Estimated by a model fitted to DFT

{"compound": "film of tetragonal tantalum dioxide (110) on orthorhombic osmium diphosphide (010)", "method": "surrogate r2SCAN+rVV10", "remark": "this method failed a lab check: work of separation", "interface separation energy [J/m^2]": 1.9}
{"compound": "Pm-3n V3Sb(111) on R-3m RbSmS2(0001)", "method": "surrogate r2SCAN+rVV10", "remark": "this method failed a lab check: work of separation", "interface separation energy [J/m^2]": 0.39}
{"compound": "Cm ScAl3N4(010) [wurtzite (11-20)] on Pnma GdScO3(110)", "method": "surrogate r2SCAN+rVV10", "interface separation energy [J/m^2]": 2.56}
{"compound": "Pm-3m SrTiO3(110) on R-3m RbYS2(0001)", "method": "surrogate r2SCAN+rVV10", "interface separation energy [J/m^2]": 0.27}